Values estimated by a neural network:

HfO2–Ta3Ni interface | ML-r2SCAN (remark: a learned potential made the glass) | unrelaxed work of separation: 3.3 J/m^2
ZrO2–crystalline HfWC2 interface | ML-r2SCAN (remark: a learned potential made the glass) | unrelaxed work of separation: 2.2 J/m^2
Al2O3–MoTa interface | ML-r2SCAN (remark: a learned potential made the glass) | unrelaxed work of separation: 2.7 J/m^2
Al2O3–crystalline Mo3TiN4 interface, with 4.5 interfacial O atoms per nm² | ML-r2SCAN (remark: a learned potential made the glass) | unrelaxed work of separation: 3.2 J/m^2
Al2O3–crystalline MoRe interface, with 2 interfacial O atoms per nm² | ML-r2SCAN (remark: a learned potential made the glass) | unrelaxed work of separation: 2.1 J/m^2
ZrO2–Be3Os interface | ML-r2SCAN (remark: a learned potential made the glass) | unrelaxed work of separation: 3.7 J/m^2
ZrO2–Ag3Sb interface | ML-r2SCAN (remark: a learned potential made the glass) | unrelaxed work of separation: 0.4 J/m^2
ZrO2–crystalline Nb3Ta interface, with 7 interfacial O atoms per nm² | ML-r2SCAN (remark: a learned potential made the glass) | unrelaxed work of separation: 2.7 J/m^2
HfO2–largely disordered Tl interface | ML-r2SCAN (remark: a learned potential made the glass) | unrelaxed work of separation: 0.3 J/m^2
largely disordered NiHf on amorphous Al2O3 | ML-r2SCAN (remark: a learned potential made the glass) | unrelaxed work of separation: 4.0 J/m^2
HfO2–Sc3Ca interface | ML-r2SCAN (remark: a learned potential made the glass) | unrelaxed work of separation: 3.7 J/m^2
ZrO2–Cd3Hf interface, with 2 interfacial O atoms per nm² | ML-r2SCAN (remark: a learned potential made the glass) | unrelaxed work of separation: 2.8 J/m^2
Al2O3–crystalline Hf3WN4 interface | ML-r2SCAN (remark: a learned potential made the glass) | unrelaxed work of separation: 1.1 J/m^2
HfO2–crystalline WAlN2 interface | ML-r2SCAN (remark: a learned potential made the glass) | unrelaxed work of separation: 2.9 J/m^2
Al2O3–crystalline CuRh interface, with 7 interfacial O atoms per nm² | ML-r2SCAN (remark: a learned potential made the glass) | unrelaxed work of separation: 1.6 J/m^2
Ti3La on amorphous SiO2 | ML-r2SCAN (remark: a learned potential made the glass) | unrelaxed work of separation: 2.5 J/m^2